Surrogate-model predictions

{"compound": "NdSe2 (100) [P21/c]/GaSb (100) [F-43m]", "method": "ML-estimated r2SCAN+rVV10", "ideal work of separation [J m⁻²]": 0.86}
{"compound": "LiZn (110) [Fd-3m]/TaSi2 (0001) [P6422]", "method": "ML-estimated r2SCAN+rVV10", "ideal work of separation [J m⁻²]": 2.74}
{"compound": "PtCoO2 (0001) [R-3m]/FeNi (101) [P4/mmm]", "method": "ML-estimated r2SCAN+rVV10", "ideal work of separation [J m⁻²]": 5.76}
{"compound": "YB4 (100) [P4/mbm]/ScB2 (0001) [P6/mmm]", "method": "ML-estimated r2SCAN+rVV10", "ideal work of separation [J m⁻²]": 3.32}
{"compound": "Pt (111) on top of Y2SiO5 (−111)", "method": "ML-estimated r2SCAN+rVV10", "remark": "this method failed a lab check: a work of adhesion's change between two substrates", "ideal work of separation [J m⁻²]": 1.23}
{"compound": "BAs (100) [F-43m]/MgSe2 (100) [Pa-3]", "method": "ML-estimated r2SCAN+rVV10", "ideal work of separation [J m⁻²]": 1.08}
{"compound": "ScF3 (110) [Pm-3m]/SrY2O4 (001) [Pnma]", "method": "ML-estimated r2SCAN+rVV10", "ideal work of separation [J m⁻²]": 1.71}
{"compound": "Cr3Si (110) [Pm-3n]/Ni2Si (001) [Pnma]", "method": "ML-estimated r2SCAN+rVV10", "ideal work of separation [J m⁻²]": 5.63}
{"compound": "YPO4 (100) [I41/amd]/AgScSe2 (0001) [P-3m1]", "method": "ML-estimated r2SCAN+rVV10", "ideal work of separation [J m⁻²]": 0.48}
{"compound": "Im-3m Ir3Ge7(110) on Pnma SnS(100)", "method": "ML-estimated r2SCAN+rVV10", "remark": "this method failed a lab check: work of separation", "ideal work of separation [J m⁻²]": 0.89}
{"compound": "Nb2GaC (0001) [P63/mmc]/LaSe (100) [Fm-3m]", "method": "ML-estimated r2SCAN+rVV10", "ideal work of separation [J m⁻²]": 1.99}
{"compound": "CrB4 (001) [Pnnm]/HgIn (01-12) [R-3m]", "method": "ML-estimated r2SCAN+rVV10", "ideal work of separation [J m⁻²]": 1.83}
{"compound": "Os (10-10) [P63/mmc]/AgInS2 (110) [I-42d]", "method": "ML-estimated r2SCAN+rVV10", "remark": "this method failed a lab check: work of separation", "ideal work of separation [J m⁻²]": 2.4}
{"compound": "Sb (0001) on top of B-terminated ReB2 (0001)", "method": "ML-estimated r2SCAN+rVV10", "remark": "this method has passed no lab check, and failed one on pairs that react", "ideal work of separation [J m⁻²]": 0.47}
{"compound": "LaSeF (10-10) [P63/mmc]/MgGeP2 (001) [I-42d]", "method": "ML-estimated r2SCAN+rVV10", "ideal work of separation [J m⁻²]": 0.86}
{"compound": "P-6m2 WC(10-10) on I4/mmm Cs2HgO2(001)", "method": "ML-estimated r2SCAN+rVV10", "remark": "this method failed a lab check: work of separation", "ideal work of separation [J m⁻²]": 0.58}
{"compound": "Pnma Ru2Si(001) on Pnma LaGaO3(001)", "method": "ML-estimated r2SCAN+rVV10", "remark": "this method failed a lab check: work of separation", "ideal work of separation [J m⁻²]": 2.2}
{"compound": "TmTl (111) [Pm-3m]/CdBr2 (0001) [P63mc]", "method": "ML-estimated r2SCAN+rVV10", "remark": "this method failed a lab check: work of separation", "ideal work of separation [J m⁻²]": 0.95}
{"compound": "Cu3Ge (001) [Pmmn]/AgBr (111) [Fm-3m]", "method": "ML-estimated r2SCAN+rVV10", "remark": "this method failed a lab check: work of separation", "ideal work of separation [J m⁻²]": 0.97}
{"compound": "Ti2O3 (11-20) [R-3c]/ZrSi2 (010) [Cmcm]", "method": "ML-estimated r2SCAN+rVV10", "ideal work of separation [J m⁻²]": 1.98}
{"compound": "Hf2S (0001) [P63/mmc]/PdSi (101) [Pnma]", "method": "ML-estimated r2SCAN+rVV10", "ideal work of separation [J m⁻²]": 4}
{"compound": "PdS (110) [P42/m]/YPtSb (110) [F-43m]", "method": "ML-estimated r2SCAN+rVV10", "ideal work of separation [J m⁻²]": 1.75}
{"compound": "NbIr (100) [P4/mmm]/CuGaSe2 (110) [I-42d]", "method": "ML-estimated r2SCAN+rVV10", "remark": "this method failed a lab check: work of separation", "ideal work of separation [J m⁻²]": 2.67}
{"compound": "NbTe2 (20-1) [C2/m]/ScCl3 (0001) [R-3]", "method": "ML-estimated r2SCAN+rVV10", "remark": "this method failed a lab check: work of separation", "ideal work of separation [J m⁻²]": 0.22}
{"compound": "PtIn2 (111) [Fm-3m]/Ni3Sn4 (20-1) [C2/m]", "method": "ML-estimated r2SCAN+rVV10", "ideal work of separation [J m⁻²]": 1.66}
{"compound": "Co (0001) on top of LaGaO3 (120)", "method": "ML-estimated r2SCAN+rVV10", "remark": "this method failed a lab check: a work of adhesion's change between two substrates", "ideal work of separation [J m⁻²]": 1.4}
{"compound": "HfRu (110) [Pm-3m]/Hf (10-10) [P63/mmc]", "method": "ML-estimated r2SCAN+rVV10", "ideal work of separation [J m⁻²]": 3.9}
{"compound": "NaErS2 (10-14) [R-3m]/ZnS (110) [F-43m]", "method": "ML-estimated r2SCAN+rVV10", "ideal work of separation [J m⁻²]": 0.66}
{"compound": "Fm-3m VN(100) on P212121 BeO2H2(011)", "method": "ML-estimated r2SCAN+rVV10", "remark": "this method failed a lab check: work of separation", "ideal work of separation [J m⁻²]": 0.5}
{"compound": "BP (110) [F-43m]/Ar (111) [Fm-3m]", "method": "ML-estimated r2SCAN+rVV10", "ideal work of separation [J m⁻²]": 0.15}
{"compound": "Mo2GaC (0001) [P63/mmc]/InGaN2 (100) [Pmc21] [wurtzite (11-20)]", "method": "ML-estimated r2SCAN+rVV10", "remark": "this method failed a lab check: work of separation", "ideal work of separation [J m⁻²]": 3.55}
{"compound": "ZnSnSb2 (110) [I-42d]/CrSi2 (10-10) [P6222]", "method": "ML-estimated r2SCAN+rVV10", "ideal work of separation [J m⁻²]": 1.97}